# Values estimated by a neural network for possibly hypothetical materials (not calculations)

[ML-r²SCAN] CaLa2Zn8In2 (space group Cm): reflectance (450 nm) = 64 %
[ML-r²SCAN+rVV10] Y6Ge3TeS2 (space group C2/m, No. 12): reflectance (450 nm) = 34 %
[ML-r²SCAN] YNiIrSi (space group P-6m2, No. 187): reflectance (450 nm) = 49 %
[ML-r²SCAN] LaIr2Au3 (space group P4/mmm): reflectance (450 nm) = 53 %